Surrogate-model predictions

| crystal | space group | system | method | result |
|---|---|---|---|---|
| diamond (C) | - | defect pair of a substitutional Sb dopant and a substitutional As dopant | surrogate DFT-HSE06 | E$_{bind}$ for neutral pair from neutral constituents (positive = bound) -0.34 eV |
| monoclinic ZrO2 | P21/c | Al on Zr's site next to Si on Zr's site | surrogate DFT-HSE06 | E$_{bind}$ for ($\mathrm{Al_{Zr}}$–$\mathrm{Si_{Zr}}$)$^{0}$ formed from $\mathrm{Al_{Zr}}^{0}$ + $\mathrm{Si_{Zr}}^{0}$ (positive = bound) 0.79 eV |
| zinc oxide (ZnO) | - | migration of the $\mathrm{Fe_{Zn}}$–$\mathrm{V_{Zn}}$ pair, -1 charge state | ML-estimated DFT-r2SCAN | migration barrier 1.12 eV |
| zircon-type ZrSiO$_{4}$ | - | migration of the $\mathrm{Cl_{O}}$–$\mathrm{V_{O}}$ pair, +3 charge state | ML-predicted DFT-r2SCAN | migration barrier 2.7 eV |